Estimated by a model fitted to DFT

Pd2Si(0001) [P-62m] on Mg(0001) [P6_3/mmc]
functional: surrogate r2SCAN+rVV10
work of interfacial separation: 2.67 J/m^2

PbBrF(001) [P4/nmm] on RbMnF3(100) [Pm-3m]
functional: surrogate r2SCAN+rVV10
work of interfacial separation: 0.41 J/m^2

Sc2O2S(0001) [P6_3/mmc] on WS2(0001) [P6_3/mmc]
functional: surrogate r2SCAN+rVV10
work of interfacial separation: 0.29 J/m^2

I-42d CuGaTe2(110) on P21/m TiS3(001)
functional: surrogate r2SCAN+rVV10
work of interfacial separation: 0.22 J/m^2

HfZrO4(101) [P-1] [baddeleyite (-101)] on BaMg2P2(10-11) [P-3m1]
functional: surrogate r2SCAN+rVV10
work of interfacial separation: 1.28 J/m^2

Sr2NBr(10-11) [R-3m] on Bi2O3(010) [P2_1/c]
functional: surrogate r2SCAN+rVV10
work of interfacial separation: 0.46 J/m^2

P4/mmm SrNb4O6(001) on I-42m Cu2CdSiTe4(001)
functional: surrogate r2SCAN+rVV10
remark: this method failed a lab check: work of separation
work of interfacial separation: 1.06 J/m^2

Cmcm ScSi(010) on Pm-3m LaZn(100)
functional: surrogate r2SCAN+rVV10
work of interfacial separation: 2.08 J/m^2

BeS(110) [F-43m] on LiAlSi(110) [F-43m]
functional: surrogate r2SCAN+rVV10
work of interfacial separation: 0.38 J/m^2

LaRh2(100) [Fd-3m] on LaRu2(100) [Fd-3m]
functional: surrogate r2SCAN+rVV10
work of interfacial separation: 3.72 J/m^2

TiSi(001) [Pnma] on DyH2(111) [Fm-3m]
functional: surrogate r2SCAN+rVV10
work of interfacial separation: 2.21 J/m^2

CoAl(110) on top of zircon-type YVO4(100)
functional: surrogate r2SCAN+rVV10
remark: this method failed a lab check: a work of adhesion's change between two substrates
work of separation (WoS): 1 J/m^2

In(101) [I4/mmm] on V3Ge(100) [Pm-3n]
functional: surrogate r2SCAN+rVV10
work of interfacial separation: 2.4 J/m^2

ZnF2(110) [P4_2/mnm] on CdF2(110) [Fm-3m]
functional: surrogate r2SCAN+rVV10
work of interfacial separation: 0.8 J/m^2

RbTbSe2(10-11) [R-3m] on RbSmSe2(10-11) [R-3m]
functional: surrogate r2SCAN+rVV10
work of interfacial separation: 0.7 J/m^2

Li(100) [Im-3m] on YGe(010) [Cmcm]
functional: surrogate r2SCAN+rVV10
work of interfacial separation: 1.55 J/m^2